Machine-learning estimates, not calculations

compound, method, remark, interfacial work of separation [J m-2]
Pt(111) [Fm-3m] on a MoO2(010) [P21/c] substrate, estimated r2SCAN+rVV10, -, 1.95
I41/a SrMoO4(001) on F-43m BeSe(100), estimated r2SCAN+rVV10, -, 1.18
P-3m1 CaI2(0001) on Cc Cu2SiSe3(010), estimated r2SCAN+rVV10, -, 0.19
Pd3S(111) [Cmcm] on a Ta5B6(010) [Cmmm] substrate, estimated r2SCAN+rVV10, -, 4.6
HfN(100) [Fm-3m] on a Sb2S3(100) [Pnma] substrate, estimated r2SCAN+rVV10, this method failed a lab check: work of separation, 1.47
I41/amd Mo2N(101) on P-421c Pd4S(100), estimated r2SCAN+rVV10, -, 4.55
Pm(0001) [P63/mmc] on a PbBrF(001) [P4/nmm] substrate, estimated r2SCAN+rVV10, this method failed a lab check: work of separation, 1.45
Ti6Ge5(010) [Ibam] on a Tl(0001) [P63/mmc] substrate, estimated r2SCAN+rVV10, -, 1.4
RbAlF4(100) [P4/mbm] on a GaN(10-10) [P63mc] substrate, estimated r2SCAN+rVV10, -, 0.9
Cu2SnTe3(010) [Imm2] on a Nb3Sn(110) [Pm-3n] substrate, estimated r2SCAN+rVV10, -, 2.84
ZnF2(100) [P42/mnm] on a PbTe(100) [Fm-3m] substrate, estimated r2SCAN+rVV10, -, 0.48
Mo(100) [Im-3m] on a BaPd(010) [Cmcm] substrate, estimated r2SCAN+rVV10, -, 2.15
InAs(110) [F-43m] on a ZnIn2Te4(100) [I-4] substrate, estimated r2SCAN+rVV10, -, 0.49
Ta2C(0001) [P-3m1] on a VNi3(101) [I4/mmm] substrate, estimated r2SCAN+rVV10, -, 5.55
LiO(0001) [P63/mmc] on a Cu3VSe4(110) [P-43m] substrate, estimated r2SCAN+rVV10, -, 0.76
ZrSiSe(001) [P4/nmm] on a CuAu(001) [P4/mmm] substrate, estimated r2SCAN+rVV10, -, 1.43